Estimates, from a fitted model

# ML-estimated static relative permittivity; ML-estimated bulk modulus [GPa]
Mg4CsAs3 [P4/mmm], 12.7, 30.1
ZrSr2GeO6, 21.6, 173
Nb2ScI13, 7.9, 11.2
NaCdP, 17.4, 46.3
Bi0.33Y0.67VO4, 20.8, 126
La2SiIr2O9, 15.2, 146
PbZr2SrO6, 67, 145
MgGe2O5, 9.7, 166
SrGeSnO5, 14.1, 106
MgKAsO4, 6.7, 47.7
Ba2DyNb0.95Ta0.05Ce0.018O6.04, 40.7, 147
La2Li0.1Cu0.9O4, 22.0, 130
Mg4Tm6O12Se, 13.2, 139
EuO6Sr2Ta, 28.7, 134
PbNb5Ho3O18, 33.9, 157
CsYSCl2O3, 6.2, 19.3